# Surrogate-model predictions for real and hypothetical materials

- amorphous As60Ge3Se37: ML-r2SCAN+D3 (remark: a learned potential made the glass) estimated bandgap energy with band tails omitted 1.50 eV
- amorphous Pd52Al36Si12 oxide: ML-HSE06 (remark: a learned potential made the glass) estimated band gap including tail states 3.72 eV
- amorphous aluminum silicon yttrium oxide (Si/(Al+Si+Y) = 0.16, Y/(Al+Si+Y) = 0.1): ML-r2SCAN (remark: a learned potential made the glass) estimated band gap including tail states 4.33 eV
- amorphous Ge–Sb–Se (14 at.% Ge, 32 at.% Sb and 54 at.% Se): ML-r2SCAN+D3 (remark: a learned potential made the glass) estimated bandgap energy with band tails omitted 1.41 eV
- amorphous Se54As21S25: ML-r2SCAN+D3 (remark: a learned potential made the glass) estimated bandgap energy with band tails omitted 1.76 eV
- amorphous SiScYON (19.9 at.% Si, 14 at.% Sc, 2.9 at.% Y, 59.4 at.% O and 3.8 at.% N): ML-HSE06 (remark: a learned potential made the glass) estimated band gap including tail states 4.97 eV
- amorphous Si64Mg36 oxynitride with 13% N: ML-r2SCAN (remark: a learned potential made the glass) estimated band gap including tail states 3.67 eV
- amorphous Ge19As8Te62Se11: ML-HSE06 (remark: a learned potential made the glass) estimated bandgap energy with band tails omitted 1.38 eV
- amorphous As62Sc38 oxynitride with 11% N: ML-HSE06 (remark: a learned potential made the glass) estimated band gap including tail states 4.11 eV
- amorphous silicon aluminum titanium oxide (Al/(Si+Al+Ti) = 0.17, Ti/(Si+Al+Ti) = 0.13): ML-r2SCAN (remark: a learned potential made the glass) estimated band gap including tail states 3.28 eV
- amorphous Si–As–Se (13 at.% Si, 33 at.% As and 54 at.% Se): ML-HSE06 (remark: a learned potential made the glass) estimated bandgap energy with band tails omitted 2.39 eV
- amorphous aluminum lanthanum silicon tantalum oxide (La/(Al+La+Si+Ta) = 0.38, Si/(Al+La+Si+Ta) = 0.14, Ta/(Al+La+Si+Ta) = 0.06): ML-r2SCAN (remark: a learned potential made the glass) estimated band gap including tail states 4.28 eV
- amorphous S48Mg34La15Sr3 oxide: ML-r2SCAN (remark: a learned potential made the glass) estimated band gap including tail states 4.21 eV
- amorphous Ga–Si–Se (9 at.% Ga, 16 at.% Si and 75 at.% Se): ML-HSE06 (remark: a learned potential made the glass) estimated bandgap energy with band tails omitted 2.28 eV
- amorphous Ge–Se–S (26 at.% Ge, 32 at.% Se and 42 at.% S): ML-r2SCAN+D3 (remark: a learned potential made the glass) estimated bandgap energy with band tails omitted 2.11 eV
- amorphous yttrium silicon titanium oxide (Si/(Y+Si+Ti) = 0.36, Ti/(Y+Si+Ti) = 0.14): ML-HSE06 (remark: a learned potential made the glass) estimated band gap including tail states 4.74 eV